Within ML-DFT (r2SCAN), Nb2Se2Te [P21/m] is found to have a minimum unscreened plasma frequency of 1.18 eV.

Co4GaS8 [F-43m] was studied in ML-DFT (r2SCAN), where its reflectance at 550 nm equals 39.7 %.